* InBiTeO6 in Pc: ML-HSE electronic part of the relative permittivity (εel) 4.64
* Co(0001) deposited on TaSi₂(101̄1): ML-r²SCAN+rVV10 (remark: this method failed a lab check) work of separation 3.93 J/m²
* strontium gallium arsenide Sr₃GaAs₃ in Cmce, B_{As} defect: ML-r²SCAN+rVV10 with HSE06 band edges (remark: further charges may be stable) (0/−1) defect level above the top of the valence band 0.59 eV
* SiC₂N₄(111) [Pn3̄m]/PtF₄(010) [Fdd2] junction: ML-r²SCAN+rVV10 with HSE06 band edges valence band offset (film relative to the substrate) 0.84 eV
* intermetallic Co₂Pd₉Pt in P3̄m1, Pt and Co on each other's sites, charge: 0: ML-r²SCAN antisite pair formation energy (nearby sites) 0.01 eV
* Na₂H₂P₂O₆·6H₂O in C2/c, at T = 300 K: ML-r²SCAN κL (isotopically pure) 1.66 W/(m·K)
* samarium aluminum oxide Sm₂Al₄O₉ in P1̄: ML-HSE (remark: 4f levels left out) estimated bandgap 6.11 eV
* Ba₂ZnSb₂(110) [Ibam] on In₄Sn₃O₁₂(001) [P1̄]: ML-r²SCAN+rVV10 (remark: this method failed a lab check) work of separation 1.38 J/m²
* indium hafnium oxide In₂Hf₃O₉ in C2, (010) surface: an ML model of the study of adsorption in HSE06 (starting from r²SCAN's structures) sulfur adsorption energy calculated with the HSE06 hybrid functional 0.43 eV
* Mg2ScO2(BO3) in P2/m, (100) surface: ML-RPBE RPBE ΔE_ads(*H) 1.53 eV
* Cr₃ON (101̄1) surface in R3̄: ML-r²SCAN vacuum work function 3.77 eV
* Ba₃SrHo₂As₂S₃O₉ in Pmm2: ML-HSE (remark: 4f levels left out) estimated bandgap 3.53 eV
* intermetallic Sr₂Pt₃AuBi₄ in P2₁/c: ML-r²SCAN+rVV10 K0 83 GPa
* Pb15PdS32 in P1, (010) surface: ML-r²SCAN surface energy γ 0.27 J/m²
* SrGe₂P₂ in P4₂mc: ML-r²SCAN electronic part of the relative permittivity (εel) 10.5
* Pd(111) deposited on Pd₂Si(112̄1): ML-r²SCAN+rVV10 (remark: this method failed a lab check) work of separation 3.64 J/m²